Rough figures, taken from calculations and perturbed at random.

Within approximate r2SCAN, the vacancy formation energy (Evf) for diffusion of the Au_Al-Vac_Al complex in fcc Al (Fm-3m) comes to about 1.09 eV.
For reference, the approximate r2SCAN upper limit of the migration energy for three-dimensional diffusion for interstitial fluorine diffusion in hcp Ru (P6₃/mmc) is 0.73 eV.
Approximate HSE06 | a nitrogen–platinum defect pair (N_Si–Pt_Si) in c-Si (remark: N_Si–Pt_Si(-1) has rearranged away from the named sites) | pair binding energy for EF = Ev + Eg/2 (energy cost of separating the pair) | 1.41 eV
With approximate r²SCAN+rVV10 with HSE06 band edges, the conduction-band edge of Ga₂O₃ above that of CdS for R-3c Ga2O3(0001) on F-43m CdS(111)A is about 2.0 eV.
Q: What is the approximate r²SCAN (VASP, relaxed, k points: 3) segregation energy relative to the bulk for Ga for Si in plane 2 (site 3, with 2 Ge and 2 Si as neighbours) at a contact of amorphous Ti0.50(Si,Ge)0.50 on Si0.5Ge0.5, wide sample 6? A: about -0.26 eV.
Density functional theory with approximate r2SCAN puts the dopant energy at the interface relative to that in bulk In₀.₂₅Ga₀.₇₅As for oxygen occupying the arsenic site at the boundary between the In₀.₂₅Ga₀.₇₅As layer and the underlying GaAs(001) (1.56×10¹⁴ per cm²) at about 0.04 eV.
Method: approximate HSE06; property: dopant energy at the interface relative to that in bulk Si₀.₅Ge₀.₅; structure: interstitial oxygen at the interface of Si₀.₅Ge₀.₅ grown on (001)-oriented germanium (1.55×10¹⁴ per cm²) (remark: the alloy is an ordered stand-in); value: 0.03 eV.
